Estimated by a model fitted to DFT

Compound; Theory; Remark; Interface separation energy [J/m²]
PtS2 (0001) [P-3m1] covered by Pb (111) [Fm-3m]; ML-r²SCAN+rVV10; this method failed a lab check: work of separation; 0.69
Ar (111) [Fm-3m] covered by Mg (0001) [P63/mmc]; ML-r²SCAN+rVV10; this method failed a lab check: work of separation; 0.14
P4/nmm ZrS(001) on Pnma SrIn2O4(001); ML-r²SCAN+rVV10; this method failed a lab check: work of separation; 1.06
CsCl (100) [Pm-3m] covered by PrH2 (110) [Fm-3m]; ML-r²SCAN+rVV10; this method failed a lab check: work of separation; 0.41